These calculated values have been blurred a little, so none is exact

approximate HSE06 hybrid DFT predicts that the (As<sub>Ga</sub>–Ga<sub>As</sub>) defect complex in GaAs has a (+/0) thermodynamic transition level below the conduction band edge of 0.76 eV.

approximate HSE06 hybrid DFT predicts that the (Mg<sub>Al</sub>–Si<sub>Al</sub>) defect complex in alpha-Al<sub>2</sub>O<sub>3</sub> [R-3c] has a (+/0) thermodynamic transition level below the conduction band edge of 7.72 eV.

approximate HSE06 hybrid DFT gives the (C<sub>O</sub>–Li<sub>Ga</sub>) defect complex in monoclinic Ga<sub>2</sub>O<sub>3</sub> (remark: C_O–Li_Ga(-1) has rearranged away from the named sites; C_O–Li_Ga(-2) has rearranged away from the named sites) a (-/2-) thermodynamic transition level below the conduction band edge of 0.63 eV.

approximate HSE06 hybrid DFT predicts that the (Sr<sub>Hf</sub>–F<sub>i</sub>) defect complex in m-HfO<sub>2</sub> (remark: Sr_Hf–F_i(-1) can rearrange into a lower defect; the host may rearrange around Sr_Hf–F_i(-1); Sr_Hf–F_i can rearrange into a lower defect) has a (-/3-) thermodynamic transition level below the conduction band edge of 3.25 eV.

approximate HSE06 hybrid DFT gives the (F<sub>O</sub>–V<sub>O</sub>) defect complex in HfSiO<sub>4</sub> [I4<sub>1</sub>/amd] a (+/-) thermodynamic transition level below the conduction band edge of 1.79 eV.